Surrogate-model predictions

estimated HSE06 run on alpha-Al2O3 (R-3c), Cu on Al's site next to W on Al's site finished: stabilization energy of the pair in Cu_Al(-2) + W_Al(0) → Cu_Al–W_Al(-2) = 0.32 eV
estimated HSE06 run on monoclinic HfO2 (P21/c), interstitial Co beside a vacancy on the Hf site finished: defect-pair binding energy for v_Hf(-3) + Co_i(+2) → v_Hf–Co_i(-1) = 4.54 eV